# A fitted model's guesses for possibly hypothetical materials (not calculations)

Formula & Space group & Functional & Electron effective mass m* [m0] \\
\hline
ammonium tetraborohydridoaluminate & #70 & ML-r2SCAN+rVV10 & 1.20 \\
zinc molybdenum oxide & #12 & ML-DFT-r2SCAN & 3.4 \\
CdCs2Ge & #63 & ML-DFT-r2SCAN & 0.58 \\
BiBa4PI2 & #10 & ML-r2SCAN+rVV10 & 0.44 \\
Bi5CuS8 & F-43m & ML-r2SCAN+rVV10 & 0.45 \\
Zn3MgO4 & #47 & ML-DFT-r2SCAN & 0.256 \\
C5H9Cl2P3 & #14 & ML-r2SCAN+rVV10 & 3.5 \\
BeLa2O4 & #14 & ML-DFT-r2SCAN & 3.0 \\
RbNa3H8S12 & R3 & ML-r2SCAN+rVV10 & 1.87 \\
AmTl2CsCl6 & #148 & ML-r2SCAN+rVV10 & 11.9 \\
AgAs2F11 & #72 & ML-DFT-r2SCAN & 0.76 \\
Na6Ge2O7 & P21/c & ML-DFT-r2SCAN & 0.43 \\
NaAuThTe3 & Cmcm & ML-r2SCAN+rVV10 & 0.85 \\
Ge10H12N2O4Zn & #13 & ML-r2SCAN+rVV10 & 0.87 \\
MgLi6Ge5Te5Se4 & #4 & ML-DFT-r2SCAN & 0.43 \\
Ta3Y8PbO21 & #1 & ML-DFT-r2SCAN & 6.0 \\
CuPtF6 & R-3 & ML-r2SCAN+U & 7.8 \\
AlN2O6F & #2 & ML-r2SCAN+rVV10 & 6.1 \\
In3Sn4ICl12 & Fddd & ML-r2SCAN+rVV10 & 0.73 \\
RbCoO2 & P4/nmm & ML-r2SCAN+U & 7.7 \\
AgSnF5 & C2/c & ML-DFT-r2SCAN & 0.55 \\
ZnAl3SnN5 & I-4 & ML-DFT-r2SCAN & 0.28 \\
Ga2Na2SiO6 & #9 & ML-DFT-r2SCAN & 0.45 \\
Zn3Be3P4 & #139 & ML-DFT-r2SCAN & 0.30 \\
inverse spinel nickel gallium oxide & #74 & ML-DFT-r2SCAN & 0.29 \\
ReInK2O6 & #14 & ML-DFT-r2SCAN & 1.61 \\
CeThO4 & P4/mmm & ML-DFT-r2SCAN & 6.2 \\
C16H20FeLiN & #2 & ML-r2SCAN+rVV10 & 11.3 \\
C19H14Cl2O3 & #4 & ML-r2SCAN+rVV10 & 8.7 \\
Al5Na5I12Br8 & #155 & ML-r2SCAN+U+rVV10 & 0.54 \\
ZrTh4HfTe6S6 & #148 & ML-DFT-r2SCAN & 1.34 \\
SnCu2PS4F & #2 & ML-r2SCAN+rVV10 & 0.74 \\